Estimates, from a fitted model

Columns: ML-estimated energy of formation [eV/atom]; ML-estimated volume per atom [Å³]
ordered Na<sub>0.5</sub>Cs<sub>1.5</sub>UO<sub>4</sub>, -2.87 18.6
U<sub>5</sub>Si<sub>3</sub> (No. 193), -0.38 21
Pu<sub>2</sub>Tl<sub>6</sub>Te<sub>7</sub>, -0.68 33
Pa<sub>2</sub>N, -0.96 18.6
Sm2Np4Se13, -1.55 24
UCu3.8Al8.2, -0.26 15.6
Rb<sub>4</sub>PuO<sub>5</sub>, -2.21 20
Li<sub>2</sub>UPbO<sub>6</sub>, -2.33 12.3
CaThS<sub>3</sub> (No. 221), -2.26 25
Ag<sub>4</sub>NpO<sub>5</sub>, -1.28 14.6
AmS<sub>2</sub> (americium disulfide), -1.87 21
U3Al11, -0.27 19.1
Th<sub>3</sub>MnGa<sub>6</sub>, -0.55 21
UO<sub>12</sub>Cl<sub>4</sub>, -0.59 15.8
NpPt2, -0.88 18.7
Na2US2O10, -2.19 13.8
U1.17Ti1.83O6, -3.47 12.5
PaH<sub>5</sub> (No. 14), -0.26 9.0
CuS<sub>2</sub>U, -1.32 19.4
CaUO<sub>4</sub> (calcium monouranate), -3.44 13.3
PuS2, -1.86 21
Cr4Ga8Sc3Th, -0.44 17.0
Rb<sub>0.9</sub>Cs<sub>0.1</sub>PaO<sub>3</sub>, -3.37 16.9
PuCo<sub>6</sub>, -0.06 13.2
CaUSiO<sub>6</sub>, -3.32 13.8
Y<sub>2.99</sub>Th<sub>0.01</sub>Fe<sub>5</sub>O<sub>12</sub>, -2.59 11.8
LaTh<sub>3</sub>Sb<sub>5</sub>, -1.12 30
AcAlH<sub>6</sub>, -0.33 10.6
PuTi2O6, -3.38 12.0
Ce<sub>2</sub>NpRh<sub>6</sub>, -0.71 17.7
Th2Ta, -0.03 28
Cs<sub>2</sub>CaUCu<sub>2</sub>O<sub>7</sub>, -2.31 16.5